Properties predicted by machine learning for real and hypothetical materials.

We ran ML-r2SCAN+rVV10 on Ge₃W₂O₁₂ (C2/c) and found that its modulus of rigidity (G) is 61 GPa.
When Li₂Cu₂NpSe₄ (C2/m) is calculated with ML-DFT-r2SCAN, the conduction-band effective mass is 5 mₑ.
When NaGd15Si15AsO48 (P1) is calculated with ML-r2SCAN+U, the bulk elastic modulus is 119 GPa.
When the (10-12) surface of BaSrAg2Sb2 (P-3m1) is calculated with ML-r2SCAN+rVV10, the E_surf is 0.8 J/m2.